Surrogate-model predictions

We ran ML-HSE06 on Ta on the Hf sublattice in the first coordination shell of Cu at an interstitial site in monoclinic HfO2 (space group P21/c) (remark: shallow levels aren't counted) and found that its ε(+1/0) referenced to the valence band edge is 4.68 eV.
When In on Hf's site next to Y on Hf's site in HfZrO4 (space group Pc) (an ordered alloy) is calculated with estimated HSE06 (remark: shallow levels aren't counted), the energy of the 0/-2 transition above the valence band top is 1.1 eV.
We ran surrogate HSE06 on W at a site normally held by Al next to Ca substituting for Al in alpha-Al2O3 (space group R-3c) and found that its charge-conserving binding energy for Ca_Al(-1) + W_Al(-1) → Ca_Al–W_Al(-2) is -0.19 eV.
We ran ML-predicted HSE06 on substitutional Mg on the C sublattice beside a Bi_Si substitution in 4H-SiC (remark: shallow levels aren't counted) and found that its ε(0/-1) referenced to the valence band edge is 1.57 eV.
We ran ML-HSE06 on the V_N-Na_i complex in wurtzite AlN (space group P63mc) (remark: shallow levels aren't counted) and found that its -1/-2 charge-state transition energy above the VBM is 5.52 eV.
We ran ML-predicted HSE06 on the nearest-neighbour configuration of the Ti-on-Zr substitution and Nb occupying one Zr site in monoclinic ZrO2 (remark: shallow levels aren't counted) and found that its transition level above valence band (+2/+1) is 0.23 eV.
When an In_Ga substitution beside substitutional fluorine on the arsenic sublattice in ZB GaAs is calculated with surrogate HSE06, the binding energy of the complex formed via F_As(0) + In_Ga(0) → F_As–In_Ga(0) is 0.62 eV.
We ran ML-HSE06 on the Li_Ge substitutional defect as a nearest neighbour of an empty Ge lattice site in rutile GeO2 (remark: shallow levels aren't counted) and found that its E(+1/0) − E_VBM is 0.7 eV.
We ran ML-HSE06 on the C_N-Si_B pair in bulk hexagonal BN (remark: shallow levels aren't counted) and found that its transition level above valence band (0/-1) is 4.93 eV.
When Cd_Co bound to a nearest-neighbour Co vacancy in fluorite-type CoSi2 is calculated with surrogate r2SCAN, the rate-limiting migration barrier is 2.8 eV.
When Fe substituting for Be paired with an extra, interstitial Cr atom in alpha-BeO is calculated with ML-predicted HSE06, the binding energy (positive if they attract) (Fe_Be(+1) + Cr_i(+2) → Fe_Be–Cr_i(+3)) is -1.17 eV.
We ran estimated HSE06 on As(i)(+1) in In2O3 (bixbyite) and found that its activation energy for migration is 1.24 eV.